ML-r2SCAN gives ZrAgPdIn [F-43m] an interband part of Im ε(ω) at a photon energy of 5 eV of 11.4.